Crystal	Symmetry	System	Method	Remark	Result
Na0.5Ag0.5SbO3/LaScO3 on SrTiO3(001)	-	-	an ML model of a dielectric-dependent hybrid + SOC	this method failed a lab check	conduction band offset Ec(LaScO3) − Ec(Na0.5Ag0.5SbO3) 3.95 eV
lanthanum ruthenium germanide (La8RuGe2)	C2/m, no. 12	-	ML-r²SCAN	-	plasma frequency 2.06 eV
Sc2Sb2Te2As2Se7	P1, no. 1	-	ML-r2SCAN+rVV10	-	estimated E_gap 0.65 eV
CaMg4Sn2	P42/mnm	-	ML-r²SCAN	-	plasma frequency 3.16 eV
yttrium iridium sulfide (Y7Ir2S2)	Imm2, no. 44	-	ML-r²SCAN	-	formation energy from the elements -1.22 eV per atom
gallium iron germanide (Ga2Fe3Ge2)	I41/a, no. 88	-	ML-r²SCAN	-	modulus of rigidity 53 GPa
magnesium palladium oxide (Mg6PdO8)	Fm-3m, no. 225	T = 300 K	ML-r²SCAN	-	lattice thermal conductivity κl in the absence of isotopic disorder 17.6 W/(m·K)
Ge0.25Si0.75/Ge0.46875Si0.53125, (001) orientation, at the in-plane lattice constant of Si	-	-	ML-HSE06 + SOC	this method failed a lab check	conduction band offset Ec(Si0.53125Ge0.46875) − Ec(Si0.75Ge0.25) 0.08 eV
a-Ge7Se59Sn34	-	-	ML-r2SCAN+rVV10	a learned potential made the glass	mass per unit volume 5.19 g/cc
strontium silver fluoride (Sr2Ag2F11)	P21/m, no. 11	(001) facet, from the bulk band edges	ML-HSE	-	VBM depth below vacuum 9.70 eV
Sm4SiSb	P21/m, no. 11	-	ML-r²SCAN	-	plasma frequency 1.88 eV
Be0.9Sc0.1O1.05 on GaN	-	-	ML-r2SCAN with hybrid band edges	a learned potential made the glass; this method failed a lab check	electron barrier height 2.91 eV
Si (110)/ScRh3 interface, with Cl segregated at the interface	-	-	ML-r²SCAN	-	interface energy -1.78 J/m^2
CdGeN2	I-42d, no. 122	Ge_i defect	ML-HSE	further charges may be stable	(1+/0) donor level above the valence band 2.05 eV
crystalline ZrC on amorphous HfSiO4	-	-	ML-r²SCAN	a learned potential made the glass	work per unit area to separate the interface without relaxation 1.32 J/m^2
Ba3Ti2Cr2As6Pd6	P21/m, no. 11	-	ML-r²SCAN	-	plasma frequency 1.87 eV